ML-DFT-r2SCAN gives a neutral Fe vacancy in FeGa2Cu (space group P4/mmm) (Fe-rich) a defect formation energy of 0.2 eV.
ML-DFT-r2SCAN predicts that a neutral vacant Ba site in PdBaGe₃ (space group I4mm, No. 107) (Ba-rich regime) has a defect formation energy of 3.9 eV.
ML-DFT-r2SCAN gives a neutral vacant O site in PdCuO₂ (space group Pmmm, No. 47) (O-rich regime) a defect formation energy of 2.7 eV.
ML-DFT-r2SCAN gives a neutral vacant Pd site in AgPd (space group P6₃/mmc, No. 194) (Pd-rich regime) a defect formation energy of 1.0 eV.
ML-DFT-r2SCAN gives a neutral vacant N site in TiHf₂N₄ (space group P2/c, No. 13) (N-rich regime) a defect formation energy of 2.2 eV.
ML-DFT-HSE06 gives a neutral vacant O site in Pb₂Tl₂O₅ (space group C2/m, No. 12) (O-rich regime) a defect formation energy of 1.6 eV.
ML-DFT-r2SCAN predicts that a neutral vacant B site in FeTbB₄ (space group Pbam, No. 55) (B-rich regime) has a defect formation energy of 2.3 eV.
ML-DFT-r2SCAN gives a neutral vacant Te site in B₆TeO₁₂ (space group P1, No. 1) (Te-rich regime) a defect formation energy of 9.9 eV.
ML-DFT-r2SCAN predicts that a neutral O vacancy in Y2LuO2 (space group I4/mmm) (O-rich) has a defect formation energy of 6.7 eV.
ML-DFT-HSE06 predicts that a neutral vacant O site in FeMnPb₆TlSi₆O₂₁ (space group R-3, No. 148) (O-rich regime) has a defect formation energy of 4.4 eV.
ML-DFT-r2SCAN predicts that a neutral vacant Se site in ScKSe₂ (space group R-3m, No. 166) (Se-rich regime) has a defect formation energy of 4.6 eV.
ML-DFT-r2SCAN predicts that a neutral vacant Ti site in TiV₃ (space group Pm-3n, No. 223) (Ti-rich regime) has a defect formation energy of 3.3 eV.
ML-DFT-r2SCAN gives a neutral vacant Se site in Sc₂CuKSe₄ (space group Cmcm, No. 63) (Se-rich regime) a defect formation energy of 3.2 eV.
ML-DFT-r2SCAN gives a neutral O vacancy in SrGa4O7 (space group C2/c) (O-rich) a defect formation energy of 4.1 eV.
ML-r2SCAN+rVV10 gives a neutral vacant S site in In₁₀PdS₁₀ (space group Pbam, No. 55) (S-rich regime) a defect formation energy of 2.1 eV.
ML-r2SCAN+rVV10 predicts that a neutral vacant Se site in InNaSeS (space group P4/nmm, No. 129) (Se-rich regime) has a defect formation energy of 2.4 eV.